Calculated results with some random noise added

* polar orthorhombic HfO$_{2}$ in Pca2$_{1}$, nitrogen incorporated on the oxygen sublattice adjacent to magnesium incorporated on the hafnium sublattice: approximate HSE06 (remark: the host may rearrange around Mg_Hf–N_O(0)) binding energy (positive if they attract) (Mg_Hf(-2) + N_O(+2) → Mg_Hf–N_O(0)) 1.34 eV
* monoclinic ZrO$_{2}$, yttrium incorporated on the zirconium sublattice adjacent to chlorine incorporated on the oxygen sublattice: approximate HSE06 transition level above valence band (0/-1) 5 eV